Surrogate-model predictions for possibly hypothetical materials (not simulated directly):

With ML-r2SCAN and r2SCAN+rVV10, we obtain for Rb2Pt3US6 (space group Fmmm) an electronic permittivity of 6.20. Calculations on Hf and Zr on each other's sites in ZrHf2N (space group Cmmm) (charge: 0) with ML-DFT (r2SCAN) yield an energy to exchange two nearby atoms of 0.41 eV. Calculations on MoS$_2$ monolayer/NbS$_2$ with ML-r2SCAN+rVV10 with HSE06 band edges (remark: this method failed a lab check) yield an electron barrier of 1.74 eV. Calculations on DyCoSi2NiMo (space group R3m) with ML-DFT (PBEsol) yield a resistivity at 300 K of 49 μΩ cm. With ML-DFT (PBEsol), we obtain for ordered Hf$_{1.5}$Zr$_{0.5}$Mo$_{0.75}$W$_{2.25}$C$_5$ (space group P3m1) a bulk modulus of 322 GPa. With ML-r2SCAN+rVV10, we obtain for Au$_4$GaP$_2$F (space group Cmmm) an estimated band gap of 0.00 eV. Calculations on the AlN(0001)–Pd$_3$Pb interface with ML-r2SCAN with HSE06 band edges (remark: this method failed a lab check) yield an electron barrier of 2.62 eV. With ML-r2SCAN+rVV10, we obtain for the NiSi(210)/Rh(001) interface (remark: this method failed a lab check) a work of separation of 4.64 J/m². Calculations on the (111) surface plane of BeNiAs (space group F$\bar{4}$3m) with an ML model of the study of adsorption in HSE06+D4 (starting from r2SCAN's structures) yield an adsorption energy of OH by HSE06+D4 of -1.05 eV. With ML-DFT (r2SCAN), we obtain for V$_3$NiRbO$_9$ (space group P$\bar{6}$c2) an estimated band gap of 2.13 eV. With ML-DFT (r2SCAN), we obtain for Ir in Mo at 800 K a free energy of segregation to grain boundaries of -1.25 eV. With ML-DFT (r2SCAN), we obtain for the V impurity in Al at T = 600 K a free energy of segregation to grain boundaries of -0.22 eV. Calculations on Pt$_3$PdCu$_{12}$Fe$_4$Yb$_4$ (space group Cm) with ML-DFT (r2SCAN) yield a bulk modulus of 124 GPa. Calculations on InGaP$_2$(100) [zincblende (110)] with a Sb$_2$Se$_3$(100) overlayer with ML-r2SCAN+rVV10 with HSE06 band edges yield a valence offset (film less substrate) of -0.49 eV. Calculations on ordered SrAl$_{0.5}$In$_{0.5}$ (space group Pm) with ML-DFT (r2SCAN) yield a shear modulus of 18.3 GPa. Calculations on a-GaSbSeS (atomic ratio Ga:Sb:Se:S = 13:13:30:44) with an ML model of a learned potential yield a density of 3.88 g/cm³.